Machine-learning estimates, not calculations

Calculations on Pd on Si's site next to interstitial Cu in diamond cubic Si (Fd-3m) with ML-hybrid DFT (HSE06) (remark: shallow levels aren't counted) yield a (0/1-) charge transition level below the CBM of 0.29 eV. With ML-predicted hybrid DFT (HSE06), we obtain for a complex of substitutional Ga on the In site and substitutional K on the In site (GaIn–KIn) in bixbyite diindium trioxide (#206) (remark: shallow levels aren't counted) a (0/1-) charge transition level below the CBM of 1.61 eV. Calculations on a complex of an interstitial Be atom and an interstitial Be atom (Be_i–Be_i) in alpha-gallium mononitride with surrogate hybrid DFT (HSE06) (remark: shallow levels aren't counted) yield a (2+/1+) charge transition level below the CBM of 0.16 eV. Calculations on a complex of substitutional F on the O site and substitutional Sn on the Hf site (FO–SnHf) in hafnium(IV) oxide (HfO2) (#29) with ML-predicted hybrid DFT (HSE06) (remark: shallow levels aren't counted) yield a (1+/1-) charge transition level below the CBM of 1.76 eV. Calculations on a complex of substitutional Sb on the Ti site and an interstitial N atom (Sb_Ti–N_i) in rutile (titanium(IV) oxide) with ML-estimated hybrid DFT (HSE06) (remark: shallow levels aren't counted) yield a donor ionization energy (1+/0) of 1.42 eV.